Rough figures, taken from calculations and perturbed at random

| formula | space group | system | method | remark | result |
|---|---|---|---|---|---|
| α-quartz SiO2 | P3221 | Mg on Si's site next to interstitial H | approximate DFT-HSE06 | Mg_Si–H_i(-3) is lower with its parts further apart; the host may rearrange around Mg_Si–H_i(-3); Mg_Si–H_i(-3) may not be converged | (−1/−3) defect level above the top of the valence band 7.6 eV |
| diamond cubic Si | Fd-3m | Ga on Si's site next to a vacancy of Si | approximate DFT-HSE06 | - | acceptor ionization energy (0/−1) 0.53 eV |
| monoclinic HfO₂ | #14 | pair made of a Nb atom occupying a Hf lattice site and an O vacancy (Nb_Hf–V_O) | approximate DFT-HSE06 | - | (+1/0) defect level above the top of the valence band 4.28 eV |
| 4H-SiC | #186 | pair made of a Mg atom occupying a Si lattice site and an O atom occupying a C lattice site (Mg_Si–O_C) | approximate DFT-HSE06 | - | acceptor ionization energy (0/−1) 3.36 eV |